Compound & Symmetry & System & Functional & Specific surface energy [J/m2] \\
\hline
β-tellurium trioxide & - & (101̄4) slab & ML-r2SCAN meta-GGA & 1.42 \\
NbY₂Pt₃ & P3̄m1 & (0001) slab & ML-r2SCAN+rVV10 & 1.47 \\